Predictions of a model fitted to DFT for real and hypothetical materials (not first-principles results):

| Compound | Symmetry | Case | Method | Remark | Result |
|---|---|---|---|---|---|
| BaF₂ (110)/TiPtGe (110) interface | - | - | ML-r2SCAN+rVV10 | this method failed a lab check | separation work 1.14 J m⁻² |
| amorphous Ge36S37P27 | - | - | ML-r2SCAN+rVV10 | a learned potential made the glass | E-modulus 34.8 GPa |
| CrPd₄RuTiV₈ | P3m1 | - | ML-DFT (r2SCAN) | - | E_f -0.21 eV per atom |
| RuSb₂ | Pnnm | interstitial antimony diffusion, ion charge: 2, path: the easiest | ML-r2SCAN on a learned potential's paths | - | activation barrier for hopping 0.58 eV |
| At₆C₆In₁₀Rh₃Tb₃ | Cmcm | - | ML-DFT (r2SCAN) | - | electron-phonon resistivity at 300 K 91 μΩ·cm |
| In₄P₃Sb | I-42m | - | ML-r2SCAN+rVV10 | - | isotopically pure average lattice thermal conductivity at 300 K (r2SCAN, BTE) 19.3 W/mK |
| β-AlGaO₃/β-Al₀.₇₅In₀.₅Ga₀.₇₅O₃ heterojunction, pseudomorphic on β-Al₀.₅In₀.₂₅Ga₁.₂₅O₃(001) | - | - | an ML model of a dielectric-dependent hybrid with spin–orbit coupling | this method failed a lab check | valence band offset of β-AlGaO₃ with respect to β-Al₀.₇₅In₀.₅Ga₀.₇₅O₃ -0.21 eV |
| PtSr₃Te₄ | P4/nmm | - | ML-DFT (r2SCAN) | - | electron-phonon resistivity at 300 K 57 μΩ·cm |
| Cl₃₆Co₃Li₂Mn₄Pb₆Sr₃ | P1 | - | ML-r2SCAN+U+rVV10 | - | hole effective mass mh* 7.4 m₀ |
| CS₁₂Sb₇ (001) | C2/m | - | ML-r2SCAN+D4 | - | valence band maximum below the vacuum level 5.49 eV |
| O₂₄Ti₁₁V | Fddd | - | ML-r2SCAN+U | - | hole effective mass mh* 16.5 m₀ |
| amorphous La55Mg26P12Cu7 oxide | - | - | ML-r2SCAN with HSE06's shift | a learned potential made the glass; this method failed a lab check | predicted optical gap E_opt from Tauc extrapolation 4.78 eV |
| InₓGa₁₋ₓAs (x = 0.375)/Zn₀.₂₅Cd₀.₁₂₅Mg₀.₆₂₅Se heterojunction, pseudomorphic on Al₀.₃₇₅Ga₀.₆₂₅P(110) | - | - | ML-HSE06 with spin–orbit coupling | this method failed a lab check | valence band offset of In₀.₃₇₅Ga₀.₆₂₅As with respect to Zn₀.₂₅Cd₀.₁₂₅Mg₀.₆₂₅Se 1.56 eV |
| AsSc₃Te₂ | Cm | - | ML-DFT (r2SCAN) | - | E_f -1.42 eV per atom |
| LaScₓLu₁₋ₓO₃ (x = 0.75)/KₓAg₁₋ₓTaO₃ (x = 0.5) heterojunction, pseudomorphic on SrZr₀.₂₅Hf₀.₇₅O₃(001) | - | - | an ML model of a dielectric-dependent hybrid with spin–orbit coupling | this method failed a lab check | valence band offset of LaSc₀.₇₅Lu₀.₂₅O₃ with respect to K₀.₅Ag₀.₅TaO₃ -0.12 eV |
| InLiTe₂ | I-42d | substitutional cobalt on the lithium site (Co_Li) | ML-hybrid DFT (HSE06) | further charges may be stable | (+1/0) defect level above the top of the valence band 1.29 eV |
| BeHf on an Al₂O₃ substrate, with 2 O/nm² at the interface | - | - | ML-DFT (r2SCAN) | a learned potential made the glass; this method failed a lab check | eWF 3.62 eV |
| amorphous Te₀.₇Ca₀.₁₉P₀.₁₁ | - | - | ML-DFT (r2SCAN) | a learned potential made the glass | static dielectric constant 26.5 |
| cubic La (100) deposited on CuAlTe₂ (001) | - | - | ML-r2SCAN+rVV10 with HSE06 band edges | this method failed a lab check | electron injection barrier 1.17 eV |
| Co | R-3m | dilute Ba dopant | ML-r2SCAN+rVV10 | - | impurity solution energy relative to its pure element 5.68 eV |
| amorphous Si₀.₄₅Al₀.₂₁Zr₀.₁₈Hf₀.₁₆O₁.₉ | - | - | ML-r2SCAN+rVV10 | a learned potential made the glass | formation energy -3.24 eV per atom |
| TiN (100)/CaSc₂O₄ (100) interface, fit 4 | - | - | ML-r2SCAN+rVV10 | this method failed a lab check | separation work 0.95 J m⁻² |
| TiSb/InAs (110) stack | - | - | ML-DFT (r2SCAN) | - | interface energy per unit area 0.42 J m⁻² |
| Fm-3m Ir2P(100) on Immm LiC(101) | - | - | ML-r2SCAN+rVV10 | this method failed a lab check | separation work 2.40 J m⁻² |